Machine-learning estimates, not calculations

{"formula": "Fm-3m Co2MnAl(111) on P63/mmc MoSe2(0001)", "xc": "estimated r2SCAN+rVV10", "remark": "this method failed a lab check: work of separation", "separation work [J/m^2]": 1.41}
{"formula": "B1 NaI(110) on top of cubic FeSi(100)", "xc": "estimated r2SCAN+rVV10", "separation work [J/m^2]": 0.75}
{"formula": "P63/m Nb3Te4(10-10) on R-3c Ni3C(11-23)", "xc": "estimated r2SCAN+rVV10", "separation work [J/m^2]": 1.97}
{"formula": "cubic RbGeI3(100) on top of cubic LiBr(100)", "xc": "estimated r2SCAN+rVV10", "separation work [J/m^2]": 0.18}